ML-r²SCAN+rVV10 gives La3PaO7 (Cmcm, No. 63) an estimated bandgap energy of 3.47 eV. ML-r²SCAN with HSE06 band edges predicts that Mo on the As site (Mo_{As}) in ZnAs2 (P4_32_12, No. 96) (remark: further charges may be stable) has an ε(+/0) − Ev of 0.48 eV. ML-r²SCAN with HSE06's shift gives amorphous Si70La23N7 oxynitride with 44% N (remark: a learned potential made the glass; this method failed a lab check) an estimated Tauc optical gap of 4.65 eV. ML-HSE06 on a learned potential's paths gives Sr vacancy (Va_{Sr}) diffusion in SrBiO(BO3) (Pnma, No. 62) (ion charge: 2, path: the easiest) a diffusion barrier of 2.48 eV. ML-r²SCAN+rVV10 gives BaCeP2 (Fd-3m) an estimated bandgap energy of 0.69 eV. ML-r²SCAN+rVV10 predicts that CsSn7Se14 (P-3, No. 147) has an estimated bandgap energy of 0.00 eV. ML-r²SCAN with HSE06 band edges gives a Cu-on-Sc antisite defect (Cu_{Sc}) in ScCuSe2 (C2/m, No. 12) (in the growth that favours it most) (remark: further charges may be stable) a formation energy with the Fermi level at midgap of 0.24 eV. ML-r2SCAN meta-GGA predicts that In3ZrZn (I-43m) has a plasma energy ħω_p of 4.11 eV.